Surrogate-model predictions

compound  theory  remark  work of separation [J/m²]
TaO₂(100) (P4₂/mnm) on top of Mo₅Ge₃(101) (I4/mcm)  ML-estimated r2SCAN+rVV10  -  2.09
Na(110) on W5Si3(101) (W5Si3 structure)  ML-estimated r2SCAN+rVV10  this method has passed no lab check, and failed one on pairs that react  1.5
Fm-3m Ir(111) on Cmcm ZrTe5(010)  ML-estimated r2SCAN+rVV10  -  1.2
V₂AlC(0001) (P6₃/mmc) on top of Zr₅Si₃(0001) (P6₃/mcm)  ML-estimated r2SCAN+rVV10  -  4.3
YSb(100) (Fm-3m) on top of NbAu₂(11-20) (P6/mmm)  ML-estimated r2SCAN+rVV10  -  2.09
LaRu₂(100) (Fd-3m) on top of CaCN₂(01-12) (R-3m)  ML-estimated r2SCAN+rVV10  this method failed a lab check: work of separation  0.98
PdCoO₂(0001) (R-3m) on top of ZnTiO₃(0001) (R-3)  ML-estimated r2SCAN+rVV10  this method failed a lab check: work of separation  2.63
Pa-3 PdSb2(110) on P21/m MoTe2(001)  ML-estimated r2SCAN+rVV10  -  0.65
ZrTe(10-11) (P-6m2) on top of ScPtSb(110) (F-43m)  ML-estimated r2SCAN+rVV10  this method failed a lab check: work of separation  1.93
Zr₃O(0001) (R-3c) on top of Mo₅Si₃(110) (I4/mcm)  ML-estimated r2SCAN+rVV10  -  4.14
ZrTe(11-20) (P-6m2) on top of ScGe(001) (Cmcm)  ML-estimated r2SCAN+rVV10  -  1.45
I-42m Cu2ZnGeSe4(001) on I4/mmm K2HgO2(001)  ML-estimated r2SCAN+rVV10  -  0.54
TiSe₂(0001) (P-3m1) on top of RbSmS₂(0001) (R-3m)  ML-estimated r2SCAN+rVV10  this method failed a lab check: work of separation  0.3
Fe(110) deposited on Zr-terminated SrZrO₃(010)  ML-estimated r2SCAN+rVV10  this method failed a lab check: a work of adhesion's change between two substrates  1.71
PrMg₂(110) (Fd-3m) on top of Tm(0001) (P6₃/mmc)  ML-estimated r2SCAN+rVV10  -  2.09
HfH₂(101) (I4/mmm) on top of LuS(100) (Fm-3m)  ML-estimated r2SCAN+rVV10  -  1.24
V(110) deposited on SrO(110)  ML-estimated r2SCAN+rVV10  this method failed a lab check: a work of adhesion's change between two substrates  1.96
Tl(0001) deposited on LiF(110)  ML-estimated r2SCAN+rVV10  this method failed a lab check: a work of adhesion's change between two substrates  0.35
P63/mmc InSe(0001) on Pnnm InS(101)  ML-estimated r2SCAN+rVV10  -  0.28
Dy(0001) (P6₃/mmc) on top of RbTbSe₂(11-20) (R-3m)  ML-estimated r2SCAN+rVV10  this method failed a lab check: work of separation  1.18
NiB(111) (Cmcm) on top of ZrTe₃(001) (P2₁/m)  ML-estimated r2SCAN+rVV10  -  0.7
TiTe₂(0001) (P-3m1) on top of BN(0001) (P6₃/mmc)  ML-estimated r2SCAN+rVV10  this method failed a lab check: work of separation  0.33
Nb₄O₅(100) (P4₂/nmc) on top of Co₂AlSi₂(11-20) (P-3m1)  ML-estimated r2SCAN+rVV10  -  3.41
Pnma TiB(001) on Fm-3m Cu(110)  ML-estimated r2SCAN+rVV10  -  3.66
Al(111) on BaWO4(001) (scheelite structure)  ML-estimated r2SCAN+rVV10  this method failed a lab check: a work of adhesion's change between two substrates  0.58
TiRu(111) (Pm-3m) on top of HfS₂(0001) (P-3m1)  ML-estimated r2SCAN+rVV10  this method failed a lab check: work of separation  1.98
Mo₂N(101) (I4₁/amd) on top of PdGe(101) (Pnma)  ML-estimated r2SCAN+rVV10  -  3.88
LaCuOS(102) (P4/nmm) on top of BiOCl(001) (P4/nmm)  ML-estimated r2SCAN+rVV10  -  0.6
RhSi(110) (P2₁3) on top of NdPdBi(100) (F-43m)  ML-estimated r2SCAN+rVV10  this method failed a lab check: work of separation  2.02
Nb₃Al₂C(100) (P4₁32) on top of Al(110) (Fm-3m)  ML-estimated r2SCAN+rVV10  -  3.17
HfSi(001) (Pnma) on top of Cr₃C₂(001) (Pnma)  ML-estimated r2SCAN+rVV10  -  3.77
AgCl(100) (Fm-3m) on top of Cu₂CdGeTe₄(001) (I-42m)  ML-estimated r2SCAN+rVV10  -  0.53